Cd0.125Zn0.875O/GaN on GaN(0001); ML-HSE06 + SOC (remark: this method failed a lab check); electron barrier from Cd0.125Zn0.875O into GaN: 0.68 eV
BaAgCuSiTe4 (space group Cc), Ba on Si's site, in the growth that favours it most; ML-r2SCAN with HSE06 band edges (remark: further charges may be stable); E_form (E_F at midgap): 2.65 eV
Pd(001) bonded to Al-terminated AlB2(0001) (aluminium diboride structure); ML-r2SCAN+rVV10 (remark: this method failed a lab check); separation work: 4.50 J/m²
triclinic Zn10H16N10OS2 (space group P-1); ML-r2SCAN+rVV10; effective hole mass: 3.20 m_0